Estimates for ideal, clean interfaces

According to surrogate r²SCAN+rVV10, the Nd(0001) (P63/mmc)/V3Si(110) (Pm-3n) interface has a work of separation of 3.36 J/m².

At the surrogate r²SCAN+rVV10 level, the Ir3Si(110) (I4/mcm)/NiSb(10-10) (P63/mmc) interface shows a work of separation of 3.12 J/m².

According to surrogate r²SCAN+rVV10, Pb-terminated tetragonal perovskite-type PbTiO3(100) covered by Mo(110) (remark: this method failed a lab check: a work of adhesion's change between two substrates) has a work of separation of 1.18 J/m².

At the surrogate r²SCAN+rVV10 level, the CuAl2(110) (I4/mcm)/V2AlC(0001) (P63/mmc) interface shows a work of separation of 4.51 J/m².

According to surrogate r²SCAN+rVV10, rock salt-type TiC(001) covered by Hf(0001) (remark: this method has passed no lab check, and failed one on pairs that react) has a work of separation of 3.53 J/m².

According to surrogate r²SCAN+rVV10, P42/mnm CrO2(101) on P-1 HfZrO4(101) [baddeleyite (-101)] (remark: this method failed a lab check: work of separation) has a work of separation of 1.9 J/m².

According to surrogate r²SCAN+rVV10, the Y2BiO2(101) (I4/mmm)/CuBSe2(110) (I-42d) interface (remark: this method failed a lab check: work of separation) has a work of separation of 0.74 J/m².

At the surrogate r²SCAN+rVV10 level, the CuAl2(101) (I4/mcm)/LaMg(100) (Pm-3m) interface shows a work of separation of 2.39 J/m².

According to surrogate r²SCAN+rVV10, the CdP2(010) (Pna21)/ZrO2(100) (Pca21) interface has a work of separation of 0.62 J/m².

According to surrogate r²SCAN+rVV10, the Ba2ZnAs2(010) (Ibam)/RuSi(100) (P213) interface has a work of separation of 1.89 J/m².

At the surrogate r²SCAN+rVV10 level, P3121 BeF2(10-11) on Pm-3m TlCl(110) shows a work of separation of 0.58 J/m².

At the surrogate r²SCAN+rVV10 level, P-6m2 WN(10-12) on Im-3m Mo(110) shows a work of separation of 5.15 J/m².

According to surrogate r²SCAN+rVV10, the HoTe(100) (Fm-3m)/Gd3GaO6(110) (Cmc21) interface (remark: this method failed a lab check: work of separation) has a work of separation of 0.93 J/m².

At the surrogate r²SCAN+rVV10 level, the Mo2C(010) (Pbcn)/BaI2(001) (Pnma) interface (remark: this method failed a lab check: work of separation) shows a work of separation of 1.16 J/m².

According to surrogate r²SCAN+rVV10, the HfB2(10-11) (P6/mmm)/InGaSb2(100) (P-4m2) [zincblende (110)] interface (remark: this method failed a lab check: work of separation) has a work of separation of 1.62 J/m².

According to surrogate r²SCAN+rVV10, the Hf2Si(001) (I4/mcm)/PdSb2(100) (Pa-3) interface has a work of separation of 3.45 J/m².

At the surrogate r²SCAN+rVV10 level, the LiPd(10-10) (P-6m2)/Al(110) (Fm-3m) interface shows a work of separation of 4.07 J/m².

According to surrogate r²SCAN+rVV10, Cmcm YGe3(010) on Fd-3m ZnAl2O4(100) (remark: this method failed a lab check: work of separation) has a work of separation of 3.05 J/m².

At the surrogate r²SCAN+rVV10 level, the PdTe(10-10) (P63/mmc)/TaB(010) (Cmcm) interface shows a work of separation of 3.46 J/m².

At the surrogate r²SCAN+rVV10 level, the GaAs(110) (F-43m)/Ba2CaWO6(112) (I4/m) interface shows a work of separation of 0.95 J/m².

According to surrogate r²SCAN+rVV10, Pm-3m TiRu(100) on Pm-3m NdCd(100) has a work of separation of 3.63 J/m².

According to surrogate r²SCAN+rVV10, Os(0001) on MgTiO3(0001) (ilmenite structure) (remark: this method failed a lab check: a work of adhesion's change between two substrates) has a work of separation of 0.91 J/m².

At the surrogate r²SCAN+rVV10 level, the IrGe4(0001) (P3121)/Sc2O2S(0001) (P63/mmc) interface (remark: this method failed a lab check: work of separation) shows a work of separation of 0.87 J/m².

At the surrogate r²SCAN+rVV10 level, the Gd2BiO2(001) (I4/mmm)/Ca4Bi2O(001) (I4/mmm) interface (remark: this method failed a lab check: work of separation) shows a work of separation of 0.9 J/m².

At the surrogate r²SCAN+rVV10 level, R-3c TeO3(01-12) on Pnma ScAlO3(001) shows a work of separation of 2.76 J/m².

According to surrogate r²SCAN+rVV10, P4/mmm BaNb4O6(100) on P-3m1 Ag2F(10-10) has a work of separation of 2.4 J/m².

At the surrogate r²SCAN+rVV10 level, the LaPt2(110) (Fd-3m)/SrNbO3(100) (Pnma) interface shows a work of separation of 2.39 J/m².

According to surrogate r²SCAN+rVV10, Fd-3m MgCu2(111) on R-3c InF3(0001) (remark: this method failed a lab check: work of separation) has a work of separation of 2.28 J/m².

According to surrogate r²SCAN+rVV10, Im-3m Ta(111) on Fm-3m K2O(111) (remark: this method failed a lab check: work of separation) has a work of separation of 2.41 J/m².

According to surrogate r²SCAN+rVV10, the TiB(101) (Pnma)/Cu2ZnSiS4(010) (Pmn21) interface (remark: this method failed a lab check: work of separation) has a work of separation of 2.52 J/m².

At the surrogate r²SCAN+rVV10 level, P213 CoSi(110) on P-4m2 CdZnTe2(001) [zincblende (100)] (remark: this method failed a lab check: work of separation) shows a work of separation of 0.72 J/m².

According to surrogate r²SCAN+rVV10, P-421c Pd4Se(100) on P3121 BaZnO2(0001) (remark: this method failed a lab check: work of separation) has a work of separation of 1.41 J/m².